Estimates for ideal, clean interfaces

1. tetragonal Hf3Si2 (100)/tetragonal NbP (103): ML-r2SCAN+rVV10 interface separation energy 3.2 J/m^2
2. perovskite LaLuO3 (001)/half-Heusler LiZnN (110): ML-r2SCAN+rVV10 interface separation energy 1.93 J/m^2
3. Al(001) on Y2Si2O7(111) (thortveitite structure): ML-r2SCAN+rVV10 (remark: this method failed a lab check: a work of adhesion's change between two substrates) work of interfacial separation per unit area 0.9 J/m^2
4. P-62m TaN(10-10) on R-3m Ba3As2O8(01-12): ML-r2SCAN+rVV10 (remark: this method failed a lab check: work of separation) interface separation energy 1.29 J/m^2
5. hexagonal InN (0001)A/trigonal MgI2 (0001): ML-r2SCAN+rVV10 interface separation energy 0.27 J/m^2
6. cubic GaSb (100)/SiC (100) [F-43m]: ML-r2SCAN+rVV10 interface separation energy 3.26 J/m^2
7. hexagonal Zr5Al3C (0001)/cubic CdS (111)A: ML-r2SCAN+rVV10 (remark: this method failed a lab check: work of separation) interface separation energy 2.16 J/m^2
8. fcc Al (110)/L12 ThRh3 (100): ML-r2SCAN+rVV10 interface separation energy 5.62 J/m^2